Wherever a method is named below, the value is a machine-learned estimate of what it would give, not a calculation or measurement. Some random noise has been added.

The entry for the Mo3Ga/Si(110) heterointerface hosting Se on a host lattice site (remark: an idealized interface) records the estimated r2SCAN segregation energy (negative when the best interface site is more stable than a site inside the semiconductor) as -2.8 eV.
Estimated interfacial dopant segregation energy for Au at an interstitial site at the boundary between Si(001) and a film of HfN (remark: an idealized interface) (estimated r2SCAN): -1.71 eV.
Entry for an extra Ni atom between lattice sites at the plane of contact between Ta3Sn (relaxed from COD 4123983) and Si(110) (remark: an idealized interface): estimated r2SCAN segregation energy (minimum dopant energy over interface sites minus its energy within the semiconductor) = -2.3 eV.
Checked the estimated r2SCAN interfacial segregation energy for C at a site normally held by Si placed at the Mo (bcc)-on-Si(111) interface (remark: an idealized interface) and got 0.4 eV.
The short answer is that the estimated r2SCAN segregation energy per dopant atom for interstitial W located at the Ge(111)/TaGe2 boundary (remark: an idealized interface) is about -4.24 eV.
Applied to Cl at an interstitial site at the CoSi2/Ge(001) interface (remark: an idealized interface), estimated r2SCAN gives the dopant segregation energy as -3.83 eV.
Applied to the Ir (fcc)/Si(111) interface with one Bi atom in place of a host Si atom (remark: an idealized interface), estimated r2SCAN gives the minimum segregation energy (interface minus semiconductor interior, at the most favourable site) as -0.9 eV.
